# Values estimated by a neural network

## PrScO3 (Pnma), Sc and Pr on each other's sites, charge: 0
ML-r²SCAN results
site-exchange energy for two neighboring atoms: 2.87 eV

## W₄Zn₃ (P321, no. 150), Zn_W–W_Zn double antisite, charge: 0
ML-r²SCAN results
site-exchange energy for two neighboring atoms: 1.81 eV

## ZrCuCd2 (I4/mmm), Cd and Cu on each other's sites, charge: 0
ML-r²SCAN results
site-exchange energy for two neighboring atoms: 0.55 eV

## AlEr (P-3m1, no. 164), Er_Al–Al_Er double antisite, charge: 0
ML-r2SCAN+rVV10 results
site-exchange energy for two neighboring atoms: 2.44 eV

## Be₁₈C₁₄MnSi₆ (P4/mnc, no. 128), Mn_Si–Si_Mn double antisite, charge: 0
ML-r²SCAN results
site-exchange energy for two neighboring atoms: 1.32 eV

## FeO₃Te (Pnma, no. 62), Te_Fe–Fe_Te double antisite, charge: 0
ML-r²SCAN results
site-exchange energy for two neighboring atoms: 2.43 eV

## CaCoGa₂ (Pnma, no. 62), Ga_Co–Co_Ga double antisite, charge: 0
ML-r²SCAN results
site-exchange energy for two neighboring atoms: 1.03 eV

## BaSr3Al12Cu2 (Pbam), Al and Cu on each other's sites, charge: 0
ML-r²SCAN results
site-exchange energy for two neighboring atoms: 0.43 eV

## ErNi3Si (I4mm), Si and Ni on each other's sites, charge: 0
ML-r²SCAN results
site-exchange energy for two neighboring atoms: 1.39 eV

## Sr2GeO4 (Pna21), Ge and Sr on each other's sites, charge: 0
ML-r²SCAN results
site-exchange energy for two neighboring atoms: 5.84 eV

## Mg₃O₆Rh (R-3, no. 148), Rh_Mg–Mg_Rh double antisite, charge: 0
ML-r²SCAN results
site-exchange energy for two neighboring atoms: 1.73 eV

## FeSi2 (Cmce), Fe and Si on each other's sites, charge: 0
ML-r²SCAN results
site-exchange energy for two neighboring atoms: 3.94 eV